Estimated by a model fitted to DFT

ML-estimated r2SCAN+rVV10 run on R3̄m CuGaO₂(011̄2) with a Fm3̄m LaTe(100) overlayer (remark: this method failed a lab check: work of separation) finished: work of separation W_sep = 1.01 J/m²
ML-estimated r2SCAN+rVV10 run on Pnnm CrB4(001) on P-31m PbSb2O6(10-11) (remark: this method failed a lab check: work of separation) finished: work of separation W_sep = 2.24 J/m²
ML-estimated r2SCAN+rVV10 run on Fm3̄m AgCl(100) with an I4̄ ZnIn₂Se₄(001) overlayer finished: work of separation W_sep = 0.96 J/m²
ML-estimated r2SCAN+rVV10 run on I4/mcm RbN₃(001) with a P2₁/c Co₂Al₉(001) overlayer (remark: this method failed a lab check: work of separation) finished: work of separation W_sep = 0.92 J/m²
ML-estimated r2SCAN+rVV10 run on Fm3̄m CaF₂(110) with a P6₃/mmc PtSb(101̄1) overlayer (remark: this method failed a lab check: work of separation) finished: work of separation W_sep = 0.49 J/m²
ML-estimated r2SCAN+rVV10 run on Pm3̄m ZrIr₃(111) with a P6/mmm NdGa₂(0001) overlayer finished: work of separation W_sep = 3.75 J/m²
ML-estimated r2SCAN+rVV10 run on R3̄m Ba₃P₂O₈(0001) with a Pnma YScO₃(110) overlayer finished: work of separation W_sep = 1.22 J/m²
ML-estimated r2SCAN+rVV10 run on I4/mmm TiAl3(112) on P63/mmc C(0001) finished: work of separation W_sep = 0.33 J/m²
ML-estimated r2SCAN+rVV10 run on Fm-3m ScB12(100) on Ibam Ba2ZnBi2(010) (remark: this method failed a lab check: work of separation) finished: work of separation W_sep = 1.32 J/m²
ML-estimated r2SCAN+rVV10 run on Fm-3m LaBi(100) on Fm-3m Pd(111) finished: work of separation W_sep = 2.62 J/m²
ML-estimated r2SCAN+rVV10 run on I4/mmm Bi₂O₂Se(103) with a R3m NiS(101̄1) overlayer (remark: this method failed a lab check: work of separation) finished: work of separation W_sep = 0.67 J/m²
ML-estimated r2SCAN+rVV10 run on P6̄m2 MoP(0001) with a P6₃/mmc Co(0001) overlayer finished: work of separation W_sep = 4.87 J/m²
ML-estimated r2SCAN+rVV10 run on P-3m1 Zr5Te6(10-10) on Pnma CaH2(001) (remark: this method failed a lab check: work of separation) finished: work of separation W_sep = 0.55 J/m²
ML-estimated r2SCAN+rVV10 run on P4/mmm PdHg(111) on P-3m1 SrMg2As2(0001) (remark: this method failed a lab check: work of separation) finished: work of separation W_sep = 1.65 J/m²
ML-estimated r2SCAN+rVV10 run on Fm3̄m Na₂S(111) with a Pm3̄m ZrRu(100) overlayer (remark: this method failed a lab check: work of separation) finished: work of separation W_sep = 1.01 J/m²
ML-estimated r2SCAN+rVV10 run on P63/mmc AuSn(0001) on I4/m Hf5Te4(100) finished: work of separation W_sep = 1.61 J/m²